| compound | space group | method | shear modulus [GPa] |
|---|---|---|---|
| Ba2Mg6Zn | C2/m, No. 12 | ML-r2SCAN | 12.5 |
| Ru14AlGe | Cmmm, No. 65 | ML-r2SCAN | 157 |
| Zn3Ga8As4Se5S4 | P2221, No. 17 | ML-r2SCAN | 33.1 |
| Sr3La6Ge3Ir5Pd10 | Pm-3m, No. 221 | ML-r2SCAN | 32.8 |
| SrCaFeAuO5 | P212121, No. 19 | ML-r2SCAN | 45.8 |
| Ti5In2Sb | Fmmm | ML-r2SCAN+rVV10 | 59 |
| Al2WN4 | C2, No. 5 | ML-r2SCAN | 75 |
| BaCa2VF8 | I-4, No. 82 | ML-r2SCAN+U | 21.3 |
| Y9Zn3Ga2 | P-31c | ML-r2SCAN | 31.3 |
| Sr2Pd3AuGa4 | P-4m2 | ML-r2SCAN | 17.8 |
| Ta2Cr16FeSi3Rh18 | P3m1 | ML-r2SCAN | 97 |
| Hf6VNi | I4/mmm, No. 139 | ML-r2SCAN | 55 |